Compound  Space group  System  Method  Result
ZnNi<sub>9</sub>Mo<sub>2</sub>  #123  neutral V<sub>Zn</sub>, zinc chemical potential at its upper limit  ML-r²SCAN  defect formation energy 1.7 eV
film of ScRh on GaN(000-1)  -  -  ML-r²SCAN  interface energy 1.3 J/m²
MoZnO<sub>3</sub>F<sub>2</sub>  #11  at T = 300 K  ML-r²SCAN  isotopically pure lattice thermal conductivity 2.3 W/(m K)
CuLuEuS<sub>3</sub>  #63  (0 1 0) facet  ML-r2SCAN+rVV10  surface energy 0.8 J/m2